formula  method  remark  estimated Tauc gap [eV]
amorphous Ge80Zr13Pb7 oxide  ML-r2SCAN with HSE06's shift  a learned potential made the glass; this method failed a lab check  4.8